# Neural-network predictions (not first-principles results)

| compound | symmetry | case | functional | remark | result |
|---|---|---|---|---|---|
| AlN(10-10) with an Yb3Ge5 overlayer | - | - | ML-r2SCAN with HSE06 band edges | this method failed a lab check | electron injection barrier 2.52 eV |
| ML SnSe2/Sb(01-12) | - | - | ML-r2SCAN+rVV10 | - | work of separation without relaxation 0.38 J/m² |
| amorphous Sb44Ge6Se41S9 | - | - | ML-r2SCAN+rVV10 | a learned potential made the glass | density (d) 5.12 g cm⁻³ |
| I-42d ZnGeP2(100) on P-3m1 Ge2Sb2Te5(0001), fit 2 | - | - | ML-r2SCAN+rVV10 with HSE06 band edges | - | valence band offset (film relative to the substrate) -0.43 eV |
| diamond(111) with an YZn overlayer | - | - | ML-DFT-r2SCAN | - | γ_int 2.39 J/m² |
| NaSb3O6(SeO3)2 | P-3m1, #164 | - | ML-DFT-HSE06 | - | estimated bandgap 3.63 eV |
| MgAl2O4(100)/ilmenite-type CaSnO3(01-12) interface | - | - | ML-r2SCAN+rVV10 with HSE06 band edges | - | valence band offset (film relative to the substrate) -0.28 eV |
| ML ZrSe3/Cd(0001) | - | - | ML-r2SCAN+rVV10 | - | work of separation without relaxation 0.80 J/m² |
| Mg24Al7Pt2 | Fm-3m, #225 | paired Al-on-Mg and Mg-on-Al antisites, charge: 0 | ML-DFT-r2SCAN | - | close anti-site pair energy 0.22 eV |
| Cl impurity in Co at T = 700 K | - | - | ML-DFT-r2SCAN | - | grain boundary segregation free energy -1.23 eV |
| C12H30Cl2O7 | R3 | - | ML-r2SCAN+rVV10 | - | effective mass (holes) 17.8 m₀ |
| Cu8ZnCoTa6O24 | R-3, #148 | - | ML-r2SCAN+U | - | effective mass (holes) 8.7 m₀ |
| amorphous SiO2–HfO2 dielectric stack whose Ta–Tm–O interlayer contains 10.9×10¹⁴ cations per square centimetre (50% Ta and 50% Tm) | - | - | ML-DFT-r2SCAN | a learned potential made the glass; this method failed a lab check; the HfO2 is largely crystalline | shift in threshold voltage -0.083 V |
| a-Hf22.9Si6.9Mg3.5Al1.4O65.3 | - | - | ML-DFT-r2SCAN | a learned potential made the glass | zero-frequency dielectric constant 14.2 |
| HfNi6Al6 | Immm, #71 | - | ML-r2SCAN, quasi-harmonic to first order | - | r2SCAN-calculated average linear thermal expansivity at T = 300 K 10.2 ppm/°C |
| ZnSnO2 | P212121, #19 | - | ML-DFT-r2SCAN | - | ΔH_f -1.45 eV atom⁻¹ |